Properties predicted by machine learning for real and hypothetical materials:

At the ML-r2SCAN+rVV10 level, Ag<sub>2</sub>BaS<sub>4</sub>Si (I222) shows a first-order pressure coefficient of the electronic gap of -28 meV/GPa.